Formula & Functional & Remark & Schottky barrier Φ$_{n}$ [eV] \\
\hline
Pm-3m CuAu3(110) on P-3m1 La2O3(0001) & ML-r²SCAN+rVV10 with HSE06 band edges & this method failed a lab check & 2.57 \\
AuSn(10$\bar{1}$1)/BaAu$_{2}$O$_{4}$(110) & ML-r²SCAN+rVV10 with HSE06 band edges & this method failed a lab check & 1.10 \\
Ta$_{3}$Al$_{2}$C(110)/K$_{2}$Se$_{3}$(010) & ML-r²SCAN+rVV10 with HSE06 band edges & this method failed a lab check & 0.28 \\
Pt(111)/Ca$_{3}$PN(110) & ML-r²SCAN+rVV10 with HSE06 band edges & this method failed a lab check & 1.64 \\
Pnma PtSi(100) on R-3 CaSnO3(01-12) & ML-r²SCAN+rVV10 with HSE06 band edges & this method failed a lab check & 1.21 \\
TiIr$_{3}$(110)/AlGaN$_{2}$(010) [wurtzite (10-10)] & ML-r²SCAN+rVV10 with HSE06 band edges & this method failed a lab check & 2.17 \\
Pt(100)/cubic GeTe(111) & ML-r²SCAN+rVV10 with HSE06 band edges & this method failed a lab check & 0.28 \\
Al(100)/cubic ZrO$_{2}$(111) & ML-r²SCAN+rVV10 with HSE06 band edges & this method failed a lab check & 0.79 \\
Pt(111)/K$_{2}$Te(111) & ML-r²SCAN+rVV10 with HSE06 band edges & this method failed a lab check & 0.53 \\
TmMg(110)/MgB$_{9}$N(0001) & ML-r²SCAN+rVV10 with HSE06 band edges & this method failed a lab check; 4f levels left out & 0.81 \\
Im-3m Mo(110) on Cmce BaSiN2(010) & ML-r²SCAN+rVV10 with HSE06 band edges & this method failed a lab check & 3.69 \\
In(001)/AlSb(100), coincidence cell 2 & ML-r²SCAN+rVV10 with HSE06 band edges & this method failed a lab check & 1.09 \\